ML estimates for materials that may not exist (not first-principles results):

## Cs2NaI3 [Pnma]
ML-r2SCAN+rVV10 results
average electron effective mass: 0.35 m₀